Estimates, from a fitted model

# ML-estimated highest optical phonon frequency [cm⁻¹]; ML-estimated bulk modulus B [gigapascals]; ML-estimated Debye temperature [kelvin]; ML-estimated enthalpy of formation [eV atom⁻¹]; ML-estimated polycrystalline Young's modulus [GPa]
BiPtSr = 155, 67, 177, -0.83, 71
Ti0.6Zr0.4N1.33 = 739, 243, 705, -1.65, 375
MnAs2Se4 = 278, 25.8, 179, -0.35, 34.6
H4FeN2 = 3196, 30.9, 408, -0.25, 43.7
Hf0.5N0.64O1.5Ta0.36 = 980, 188, 406, -2.69, 218
Ba3WO5F2 = 906, 66, 271, -3.23, 79
B3H12Na2Rb = 2391, 16.6, 347, -0.35, 22.7
BaPr2MgO5 = 628, 118, 396, -3.40, 164
Dy2O7PPr = 1003, 144, 424, -3.62, 165
FeTe3Y = 214, 39.7, 189, -0.85, 55
C2Cl2Zn (P-3m1) = 1478, 16.1, 195, -0.47, 19.5
Cs2La2O10Ti3 = 865, 88, 388, -3.29, 134
C8H8Br2IrN2S2 = 3283, 11.2, 199, -0.07, 15.2
AgCl6Nb = 367, 17.0, 160, -1.23, 20.6
O8Zr3 = 908, 167, 532, -3.16, 196
CsMnN2 = 1098, 42.4, 240, -0.27, 55
HfSe1.8Te0.2 = 227, 37.0, 193, -1.42, 57
AuN2Rb = 1480, 22.8, 158, 0.06, 27.5
AgC2V = 1129, 151, 436, 0.08, 179
Cl4NaPS = 564, 9.4, 172, -1.07, 13.0
SiSmW = 361, 109, 275, -0.48, 151
Pt2SnTi = 189, 178, 189, -0.77, 100
CsCu2F10FeNa2 = 600, 42.8, 315, -2.52, 57
Ag2K2Te4Zr = 227, 19.6, 142, -0.84, 25.2
F9Ga2In = 662, 25.3, 370, -2.93, 75
Cs2FeSeBr9 = 261, 11.9, 113, -0.97, 14.0
YTe0.1Se0.9 = 224, 82, 252, -2.04, 84
In0.63Ga0.37As (F-43m) = 250, 64, 267, -0.32, 83
Cs2I6Zn = 173, 10.2, 99.7, -1.13, 12.8
Cl6Rb2Si = 473, 12.9, 168, -1.86, 15.9
F12H12Hf2K2NiO6 = 2459, 27.1, 312, -2.21, 39.1
CuGeTe0.18O2.82 = 862, 63, 345, -1.41, 75